Machine-learning estimates, not calculations

## baddeleyite (ZrO$_2$), Be-In pair (BeZr–InZr)
estimated HSE06 hybrid DFT results
complex binding energy for Be$_{Zr}^{2-}$ + In$_{Zr}^{-}$ ⇌ (Be$_{Zr}$–In$_{Zr}$)$^{3-}$ (> 0 is attractive): -0.1 eV

## 3C-SiC (F$\bar{4}$3m), Cl-Be pair (Cl$_{C}$–Be$_{i}$)
ML-estimated HSE06 hybrid DFT results
complex binding energy for Cl$_{C}^{+}$ + Be$_{i}^{2+}$ ⇌ (Cl$_{C}$–Be$_{i}$)$^{3+}$ (> 0 is attractive): -0.14 eV

## wurtzite AlN (P6$_3$mc), P-N pair (P$_{N}$–N$_{i}$)
estimated HSE06 hybrid DFT results
complex binding energy for neutral pair from neutral constituents (> 0 is attractive): 0.72 eV

## cubic diamond (C), Al-Ni pair (Al$_{C}$–Ni$_{i}$)
ML-HSE06 hybrid DFT results
complex binding energy for neutral pair from neutral constituents (> 0 is attractive): 3.29 eV

## bixbyite In$_2$O$_3$, I-Mg pair (IO–MgIn)
surrogate HSE06 hybrid DFT results
complex binding energy for I$_{O}^{3+}$ + Mg$_{In}^{0}$ ⇌ (I$_{O}$–Mg$_{In}$)$^{3+}$ (> 0 is attractive): 1.73 eV

## CuAu-type InGaAs$_2$, Cu-Na pair (CuIn–NaIn), alloy in an ordered configuration
estimated HSE06 hybrid DFT results
complex binding energy for Cu$_{In}^{0}$ + Na$_{In}^{0}$ ⇌ (Cu$_{In}$–Na$_{In}$)$^{0}$ (> 0 is attractive): 0.47 eV

## diamond cubic Si (Fd-3m), Sb on Si's site next to interstitial Co
surrogate HSE06 hybrid DFT results
complex binding energy for Fermi level in the middle of the gap (> 0 is attractive): -0.46 eV

## HfO2 (Pca21), Ca on Hf's site next to Ti on Hf's site
surrogate HSE06 hybrid DFT results
complex binding energy for Ca$_{Hf}^{2-}$ + Ti$_{Hf}^{-}$ ⇌ (Ca$_{Hf}$–Ti$_{Hf}$)$^{3-}$ (> 0 is attractive): -0.21 eV

## cubic GaSb, Mg-vacancy pair (MgGa–VGa)
surrogate HSE06 hybrid DFT results
complex binding energy for Mg$_{Ga}^{-}$ + V$_{Ga}^{-}$ ⇌ (Mg$_{Ga}$–V$_{Ga}$)$^{2-}$ (> 0 is attractive): 0.05 eV

## zinc-blende GaAs (F-43m), vacancy of As next to interstitial Cl
estimated HSE06 hybrid DFT results
complex binding energy for V$_{As}^{-}$ + Cl$_{i}^{-}$ ⇌ (V$_{As}$–Cl$_{i}$)$^{2-}$ (> 0 is attractive): 1.42 eV

## HfZrO$_4$ (Pc), Na-K pair (Na$_{Hf}$–K$_{i}$), alloy in an ordered configuration
ML-predicted HSE06 hybrid DFT results
complex binding energy for Na$_{Hf}^{-}$ + K$_{i}^{+}$ ⇌ (Na$_{Hf}$–K$_{i}$)$^{0}$ (> 0 is attractive): 0.83 eV

## ceria (CeO$_2$) (Fm$\bar{3}$m), Ta-Y pair (TaCe–YCe)
ML-predicted HSE06 hybrid DFT results
complex binding energy for Ta$_{Ce}^{+}$ + Y$_{Ce}^{-}$ ⇌ (Ta$_{Ce}$–Y$_{Ce}$)$^{0}$ (> 0 is attractive): 0.41 eV

## diamond-cubic Ge, C-Pd pair (CGe–PdGe)
ML-estimated HSE06 hybrid DFT results
complex binding energy for C$_{Ge}^{0}$ + Pd$_{Ge}^{0}$ ⇌ (C$_{Ge}$–Pd$_{Ge}$)$^{0}$ (> 0 is attractive): 0.46 eV

## zinc-blende CdTe (F$\bar{4}$3m), Sn-Sn pair (SnCd–SnCd)
ML-predicted HSE06 hybrid DFT results
complex binding energy for Fermi level in the middle of the gap (> 0 is attractive): -0.06 eV

## wurtzite GaN, Sb-Li pair (Sb$_{Ga}$–Li$_{i}$)
ML-predicted HSE06 hybrid DFT results
complex binding energy for Fermi level in the middle of the gap (> 0 is attractive): -0.96 eV

## zinc-blende GaP, Sn-K pair (Sn$_{Ga}$–K$_{i}$)
estimated HSE06 hybrid DFT results
complex binding energy for neutral pair from neutral constituents (> 0 is attractive): -0.05 eV

## 2H-MoS$_2$, Hf-Si pair (HfMo–SiS)
estimated HSE06 hybrid DFT results
complex binding energy for Hf$_{Mo}^{-}$ + Si$_{S}^{0}$ ⇌ (Hf$_{Mo}$–Si$_{S}$)$^{-}$ (> 0 is attractive): 0.35 eV

## β-Si$_3$N$_4$ (P6$_3$/m), Y-Y pair (YSi–YSi)
ML-predicted HSE06 hybrid DFT results
complex binding energy for Y$_{Si}^{0}$ + Y$_{Si}^{0}$ ⇌ (Y$_{Si}$–Y$_{Si}$)$^{0}$ (> 0 is attractive): 0.46 eV

## theta-Al$_2$O$_3$, B-Hf pair (BAl–HfAl)
ML-estimated HSE06 hybrid DFT results
complex binding energy for Fermi level at the valence band maximum (> 0 is attractive): -0.21 eV

## rutile GeO2 (P42/mnm), Al on Ge's site next to interstitial Be
ML-estimated HSE06 hybrid DFT results
complex binding energy for Al$_{Ge}^{-}$ + Be$_{i}^{2+}$ ⇌ (Al$_{Ge}$–Be$_{i}$)$^{+}$ (> 0 is attractive): 1.08 eV

## α-SnO (P4/nmm), vacancy-Cr pair (V$_{Sn}$–Cr$_{i}$)
ML-predicted HSE06 hybrid DFT results
complex binding energy for Fermi level at the conduction band minimum (> 0 is attractive): 2.55 eV

## periclase (MgO), Cl-Sc pair (ClO–ScMg)
ML-predicted HSE06 hybrid DFT results
complex binding energy for Cl$_{O}^{+}$ + Sc$_{Mg}^{0}$ + e⁻ ⇌ (Cl$_{O}$–Sc$_{Mg}$)$^{0}$ (> 0 is attractive): 0.7 eV

## rutile TiO2 (P42/mnm), C on Ti's site next to interstitial Ni
surrogate HSE06 hybrid DFT results
complex binding energy for C$_{Ti}^{0}$ + Ni$_{i}^{+}$ ⇌ (C$_{Ti}$–Ni$_{i}$)$^{+}$ (> 0 is attractive): 0.93 eV

## alpha-quartz SiO$_2$ (P3$_2$21), Na-O pair (NaSi–OSi)
ML-predicted HSE06 hybrid DFT results
complex binding energy for Na$_{Si}^{+}$ + O$_{Si}^{+}$ ⇌ (Na$_{Si}$–O$_{Si}$)$^{2+}$ (> 0 is attractive): 1.92 eV

## rutile SnO$_2$, Zn-Be pair (Zn$_{Sn}$–Be$_{i}$)
estimated HSE06 hybrid DFT results
complex binding energy for Fermi level at the conduction band minimum (> 0 is attractive): 2.67 eV

## beta-Ga$_2$O$_3$ (C2/m), Sn-Ta pair (SnGa–TaGa)
ML-predicted HSE06 hybrid DFT results
complex binding energy for Fermi level in the middle of the gap (> 0 is attractive): -0.68 eV

## hexagonal La$_2$O$_3$ (P$\bar{3}$m1), Ga-S pair (GaLa–SO)
estimated HSE06 hybrid DFT results
complex binding energy for Ga$_{La}^{0}$ + S$_{O}^{8+}$ ⇌ (Ga$_{La}$–S$_{O}$)$^{8+}$ (> 0 is attractive): 1.71 eV

## zircon-type HfSiO$_4$, B-Mg pair (BSi–MgSi)
ML-predicted HSE06 hybrid DFT results
complex binding energy for B$_{Si}^{0}$ + Mg$_{Si}^{0}$ ⇌ (B$_{Si}$–Mg$_{Si}$)$^{0}$ (> 0 is attractive): 1.36 eV

## zinc-blende SiGe (F-43m), F on Si's site next to interstitial O, an ordered alloy
ML-estimated HSE06 hybrid DFT results
complex binding energy for F$_{Si}^{2+}$ + O$_{i}^{0}$ ⇌ (F$_{Si}$–O$_{i}$)$^{2+}$ (> 0 is attractive): 0.94 eV

## InGaZnO$_4$ (P2/m), Al-As pair (AlZn–AsGa), alloy in an ordered configuration
surrogate HSE06 hybrid DFT results
complex binding energy for Al$_{Zn}^{+}$ + As$_{Ga}^{2+}$ ⇌ (Al$_{Zn}$–As$_{Ga}$)$^{3+}$ (> 0 is attractive): -0.63 eV

## 2H-WSe$_2$ (P6$_3$/mmc), vacancy-Li pair (V$_{W}$–Li$_{i}$)
surrogate HSE06 hybrid DFT results
complex binding energy for neutral pair from neutral constituents (> 0 is attractive): 1.68 eV

## hexagonal BN, Nb-vacancy pair (NbB–VN)
estimated HSE06 hybrid DFT results
complex binding energy for Nb$_{B}^{-}$ + V$_{N}^{-}$ ⇌ (Nb$_{B}$–V$_{N}$)$^{2-}$ (> 0 is attractive): 4.16 eV